Estimated by a model fitted to DFT

PbTe(100)/AgGaTe2(110) interface by surrogate r²SCAN+rVV10 => work of separation 0.4 J/m²
LaRh2(100)/Al(100) interface by surrogate r²SCAN+rVV10 => work of separation 3.9 J/m²
TiRu(100)/FeNi(001) interface by surrogate r²SCAN+rVV10 => work of separation 4 J/m²
Ca(001) coating on YB-terminated aluminium diboride-structured YB2(11−21) by surrogate r²SCAN+rVV10 (remark: this method has passed no lab check, and failed one on pairs that react) => work of separation 1.8 J/m²
P63/mmc Tc(0001) on R-3m KLaTe2(0001) by surrogate r²SCAN+rVV10 (remark: this method failed a lab check: work of separation) => work of separation 0.4 J/m²
Cu2GeTe3(121)/Pt3Si(110) interface by surrogate r²SCAN+rVV10 => work of separation 1.8 J/m²
Ti5Si3(10-11)/Ta5B6(010) interface by surrogate r²SCAN+rVV10 => work of separation 4.9 J/m²
Pm-3m TbMg(111) on Pm-3m LaAlO3(110) by surrogate r²SCAN+rVV10 (remark: this method failed a lab check: work of separation) => work of separation 1.7 J/m²
Fm-3m TaC(100) on Cmcm ScGe2(010) by surrogate r²SCAN+rVV10 => work of separation 1.8 J/m²
MnF2(100)/Sr4As2O(101) interface by surrogate r²SCAN+rVV10 => work of separation 1.2 J/m²
TaN(11-20) (P-62m)/Ni3P(100) interface by surrogate r²SCAN+rVV10 => work of separation 2.3 J/m²
VB(010)/tetragonal BaTiO3(210) interface by surrogate r²SCAN+rVV10 (remark: this method failed a lab check: work of separation) => work of separation 2.7 J/m²